crystal; symmetry; system; functional; result
tetragonal TiTaBO6; P-42_1m, #113; (2 0 1) surface; ML-r2SCAN; ionisation energy 7.57 eV
orthorhombic Sc6Cd5; Immm, #71; -; ML-r2SCAN; formation energy -0.24 eV per atom